* KCa(BH4)3 [Pna2_1]: ML-DFT (r2SCAN) Frohlich constant for electrons 7.5
* (SiO2)0.35(ZrO2)0.27(GeO2)0.21(TiO2)0.17 glass: ML-r2SCAN+rVV10 (remark: a learned potential made the glass) cation coordination number (mean) 4.74